Estimates, from a fitted model

# ML-estimated bulk modulus [GPa]; ML-estimated volume per atom [Å³]; ML-estimated Young modulus [GPa]
N2Ni: 208 8.34 310
Sr0.56Ca0.44RuO3 [Pnma, #62]: 178 11.83 170
Ta0.1W0.9S: 97 17.88 110
ZnFeIO2: 50.1 18.51 57
CrHfTi: 119 17.10 120
AlMnO6V: 87 11.85 140
CrEuGaMnO5: 145 11.72 170
Mn3Nb3NiP8Ti2: 157 14.17 250
F3I2Sb: 13.1 26.6 18
Cr1.8In0.2HgSe4: 75 22.6 65
Br6Cs4Pd: 12.8 39.4 15
Cr4FeKO8: 152 11.26 170
VF [Fm-3m]: 90 11.83 100
MoPdZr: 173 17.32 170
Be0.98Mg0.02SnAs2: 69 22.0 100
Lu2O9W2: 143 12.13 150
CdCu3: 116 13.74 100
La0.86Ba0.14FeO2.833: 161 12.49 190
Zn4Ta2O9: 152 11.49 150
As3LiSi3: 45.8 21.4 71
NiPbSc: 101 18.71 130
GdHfS2Si: 108 19.45 150
Mn3CdO7: 117 11.04 130
Fe2GeN: 161 11.00 180